Calculated results with some random noise added

Within approximate hybrid DFT (HSE06), a Nb-for-Hf substitution paired with a Sn-for-Hf substitution (NbHf–SnHf) in baddeleyite-type HfO2 is found to have an E_bind (n-type limit, EF = Ec, positive means attraction) of 0.01 eV. Within approximate DFT (r2SCAN), interstitial Ga (Ga_i) diffusion in bixbyite Y2O3 (Ia-3) (1+ charge state) is found to have a 3D migration energy barrier Em of 0.41 eV. Within approximate hybrid DFT (HSE06), La on Ca's site next to interstitial F in CaF2 (Fm-3m) is found to have an E_bind ((La_Ca–F_i)^+1 from La_Ca^+1 + F_i^0, positive means attraction) of 0.23 eV. Within approximate hybrid DFT (HSE06), In on Ga's site next to Si on Ga's site in beta-Ga2O3 (C2/m) is found to have an E_bind ((In_Ga–Si_Ga)^+1 from In_Ga^0 + Si_Ga^+1, positive means attraction) of 0.23 eV. A C-for-O substitution paired with a La-for-Hf substitution (CO–LaHf) in ordered Hf0.5Zr0.5O2 (Pc) (long-range-ordered alloy) was studied in approximate hybrid DFT (HSE06), where its E_bind ((C_O–La_Hf)^-1 from C_O^0 + La_Hf^-1, positive means attraction) equals 0.88 eV. Within approximate hybrid DFT (HSE06), C on O's site next to Zr on Al's site in α-Al2O3 (R-3c) is found to have an E_bind ((C_O–Zr_Al)^+2 from C_O^+1 + Zr_Al^+1, positive means attraction) of 0.13 eV. A Sb-vacancy complex (SbGe–VGe) in diamond-cubic Ge was studied in approximate hybrid DFT (HSE06), where its E_bind (n-type limit, EF = Ec, positive means attraction) equals 1.47 eV. A Ge-for-Al substitution paired with a S-for-N substitution (GeAl–SN) in wurtzite AlN (P63mc) was studied in approximate hybrid DFT (HSE06), where its E_bind (neutral defects, positive means attraction) equals 2.28 eV. Within approximate DFT (r2SCAN), interstitial Si (Si_i) diffusion in cuprite Cu2O (Pn-3m) (neutral charge state) (remark: The search reached its limit of time before it had tried every likely hop, so a lower path is likelier than usual; The lowest form's or the saddle's largest moves, in the smaller cell and then in HSE06, add up to over 0.8 Å, so HSE06's value is less sure) is found to have a 3D migration energy barrier Em of 2.38 eV. A substitutional Au atom paired with a substitutional Ga atom (AuSi–GaSi) in diamond cubic Si (Fd-3m) was studied in approximate hybrid DFT (HSE06), where its (-1/-2) level relative to the valence band maximum equals 1.2 eV. Al on Si's site next to Mg on Si's site in 4H-SiC (P63mc) was studied in approximate hybrid DFT (HSE06), where its (-1/-2) level relative to the valence band maximum equals 0.86 eV. Interstitial He (He_i) diffusion in bulk 2H-WSe2 (P63/mmc) (neutral charge state) was studied in approximate DFT (r2SCAN), where its 2D migration barrier in the (0 0 1) plane equals 1.3 eV. Within approximate hybrid DFT (HSE06), N on O's site next to Ti on Zr's site in monoclinic ZrO2 (P21/c) (remark: N_O–Ti_Zr(+5) may not be converged) is found to have an E_bind ((N_O–Ti_Zr)^+5 from N_O^+5 + Ti_Zr^0, positive means attraction) of 0.74 eV. Within approximate hybrid DFT (HSE06), vacancy-mediated Mg diffusion on the Y sublattice in rhombohedral YOF (R-3m) (4- charge state) (remark: 1 of the search's elastic bands or relaxations gave no result, which could hide a lower path; The guest and the vacancy have formal charges of one sign, so they may repel, and be kept together only by the definition) is found to have a 2D migration barrier in the (0 0 1) plane of 3.15 eV. Within approximate DFT (r2SCAN), vacancy-mediated Se diffusion on the As sublattice in zincblende AlAs (F-43m) (2- charge state) is found to have a 3D migration energy barrier Em of 2.48 eV. A N-for-P substitution paired with a Zn-for-In substitution (NP–ZnIn) in ZB InP was studied in approximate hybrid DFT (HSE06), where its E_bind ((N_P–Zn_In)^-1 from N_P^0 + Zn_In^-1, positive means attraction) equals -0.33 eV. O on C's site next to a vacancy of C in C (Fd-3m) was studied in approximate hybrid DFT (HSE06), where its (+1/0) level relative to the valence band maximum equals 1.69 eV. Within approximate hybrid DFT (HSE06), a Mn-for-Ga substitution paired with an interstitial Be atom (Mn_Ga–Be_i) in alpha-GaN is found to have an E_bind ((Mn_Ga–Be_i)^+2 from Mn_Ga^0 + Be_i^+2, positive means attraction) of 0.47 eV. Within approximate hybrid DFT (HSE06), N on O's site next to interstitial Cu in α-quartz SiO2 (P3221) is found to have an E_bind ((N_O–Cu_i)^+1 from N_O^0 + Cu_i^+1, positive means attraction) of 1.7 eV. Mg on Ti's site next to N on O's site in anatase TiO2 (I41/amd) was studied in approximate hybrid DFT (HSE06), where its E_bind ((Mg_Ti–N_O)^0 from Mg_Ti^-2 + N_O^+2, positive means attraction) equals 0.79 eV. Within approximate hybrid DFT (HSE06), a N-for-O substitution paired with an Y-for-Ge substitution (NO–YGe) in hexagonal GeO2 (remark: N_O–Y_Ge can rearrange into a lower defect; Y_Ge can rearrange into a lower defect) is found to have an E_bind ((N_O–Y_Ge)^0 from N_O^0 + Y_Ge^0, positive means attraction) of 1.18 eV. La on Sr's site next to a vacancy of O in tetragonal SrTiO3 (I4/mcm) was studied in approximate hybrid DFT (HSE06) (remark: sensitive to the host's soft mode; the perfect host can distort, which the reference lacks), where its E_bind (Fermi level at the host's own trapped hole's level, positive means attraction) equals -0.19 eV. A N-for-As substitution paired with a Ga-site vacancy (NAs–VGa) in zincblende GaAs (F-43m) was studied in approximate hybrid DFT (HSE06), where its (-1/-2) level relative to the valence band maximum equals 0.24 eV. Within approximate hybrid DFT (HSE06), vacancy-mediated P diffusion on the Te sublattice in zincblende ZnTe (F-43m) (1- charge state) is found to have a 3D migration energy barrier Em of 2.56 eV.